Machine-learning estimates, not calculations

- P-31m Ta2N(0001) on Pnma Sr2Si(100): surrogate r²SCAN+rVV10 (remark: this method failed a lab check: work of separation) work of separation 1.6 J/m²
- tetragonal Zr5Te4 (110)/B1 LiF (100) interface: surrogate r²SCAN+rVV10 (remark: this method failed a lab check: work of separation) work of separation 0.4 J/m²